Output of a DFT surrogate for materials that may not exist.

Within ML-r2SCAN, from the Fermi surface, NdPmRu4 (P42/nmc) is found to have an average Drude plasma frequency of 3.40 eV.
zirconium hafnium aluminum oxide glass (Hf/(Zr+Hf+Al) = 0.28, Al/(Zr+Hf+Al) = 0.27) was studied in ML-r2SCAN with HSE06's shift (remark: a learned potential made the glass; this method failed a lab check), where its estimated optical band gap (Tauc) equals 5.31 eV.